{"compound": "orthorhombic Sb2Se3 (100) on body-centered cubic W (110), fit 2", "method": "ML-r2SCAN+rVV10", "remark": "this method failed a lab check", "work of interfacial separation [J/m2]": 2.67}
{"compound": "Cs2K2BeAs2", "space_group": "R-3m", "method": "ML-HSE", "predicted bandgap energy [eV]": 1.48}
{"compound": "BaYAgS3", "space_group": "I4/mmm", "method": "ML-r²SCAN", "electron effective mass [m0]": 0.58}
{"compound": "Fe20Co6Rh9", "space_group": "R-3m", "method": "ML-r²SCAN", "plasma frequency [eV]": 4.82}
{"compound": "BaCa2N2(01-11) surface", "space_group": "P-3m1", "method": "ML-r²SCAN", "ionization energy [eV]": 2.15}
{"compound": "orthorhombic LaRhO3 (001) grown on orthorhombic NiAs (010)", "method": "ML-r2SCAN+rVV10 with HSE06 band edges", "valence band step from the substrate to the film [eV]": -0.66}
{"compound": "Ba2AgIn(101) surface", "space_group": "P4/mmm", "method": "ML-r²SCAN", "E_vac − EF [eV]": 2.46}
{"compound": "LaMg3N3", "space_group": "Pnma", "method": "ML-r²SCAN", "shear modulus μ [GPa]": 76}